# Approximate values from a learned model for materials that may not exist (not first-principles results)

Na(100)/BiNbO<sub>4</sub>(010) stack by ML-r2SCAN+rVV10 (remark: this method failed a lab check) → work of separation 1.44 J/m²